Machine-learning estimates for possibly hypothetical materials (not calculations).

At the ML-DD-RSH-CAM level, Be on Se's site in MgBeSe2 (P-4m2) (remark: further charges may be stable) shows a (+/0) level relative to the valence band maximum of 2.75 eV.